As for SnIn6Se10, its ML-estimated direct gap is 1.72 electron volts.
Cs₂NaCeI₆    ML-estimated formation enthalpy    -1.70 eV atom⁻¹
Take the ML-estimated enthalpy of formation of BaFe₂OF₅ to be -2.9 eV per atom.
<!-- RbPrHgSe₃ ML-estimated band gap: 2.12 eV -->